# A fitted model's guesses for known or invented materials (not first-principles results)

NiAl(110)/LiZnP(110) stack by ML-r²SCAN+rVV10 (remark: this method failed a lab check) => work of separation 1.48 J/m²
Na3B3C20 (space group Pm-3n) by ML-r²SCAN => energy of formation 0.21 eV per atom
NiZrO₃ (space group R3c) by ML-r²SCAN+U => hole mass 6.2 m_e
R-3m BaGeF6(10-10) on C2/m Sc2Si2O7(010) by ML-r²SCAN+rVV10 (remark: this method failed a lab check) => work of separation 0.88 J/m²
K(110) on Sn-ended CaSnO3(010) (orthorhombic perovskite structure) by ML-r²SCAN+rVV10 with HSE06 band edges => electron barrier 0.30 eV
Ir(111) on Ti5Si3(10−10) (Mn5Si3 structure) by ML-r²SCAN+rVV10 (remark: this method failed a lab check) => work of separation 5.35 J/m²
AlSbO₄ (space group I4₁md), Hᵢ center by an ML model of the study of a defect (r²SCAN, against HSE06's band edges) (remark: further charges may be stable) => defect's formation energy in mid-gap, under the growth that favours it 0.11 eV
ScC (space group P6₃/mmc), (10-10) surface by ML-r²SCAN => surface energy 1.58 J/m²
YNi₂Sn₃ (space group I4/mmm), (100) surface by an ML model of the study of adsorption in HSE06+D4 (starting from r²SCAN's structures) => adsorption energy of H by HSE06+D4 -0.70 eV
a-AlNbBaSi (atomic ratio Al:Nb:Ba:Si = 63:16:12:9) by ML-r²SCAN (remark: a learned potential made the glass; the modulus is about 15% above a fully relaxed glass's) => Young's modulus 80 GPa
NaPbIF₂ (space group Cmcm) by ML-r²SCAN => energy of formation -2.18 eV per atom
K₂NaNpBr₆ (space group P2₁/c) by ML-r²SCAN+U+rVV10 => energy of formation -1.95 eV per atom
NiPdGe₂ (space group P2₁/m), V_Pd[0] center, palladium-rich environment by ML-r²SCAN => defect formation energy 1.65 eV
Fe₃MoO₆ (space group Ia-3) by ML-HSE => estimated band gap 1.28 eV
K₅ErMo₄O₁₆ (space group P-4) by ML-HSE (remark: 4f levels left out) => estimated band gap 5.49 eV
PdIr₂ (space group Immm), (010) surface by ML-r²SCAN => work function 5.10 eV